compound  symmetry  system  method  remark  result
Rh(111) on Ga2O3(01−12) (corundum structure)  -  -  ML-r2SCAN+rVV10 with HSE06 band edges  -  φ_Bn 1.7 eV
a-W69Co9Si22  -  -  ML-r2SCAN  a learned potential made the glass; the modulus is about 15% above a fully relaxed glass's  E 229 GPa
Zn2Zr4Y  #136  -  ML-r2SCAN  -  estimated energy band gap 0.0 eV
InCoAgF6(10-10) slab  #163  from the bulk band edges  ML-HSE06  -  ionization energy 7.0 eV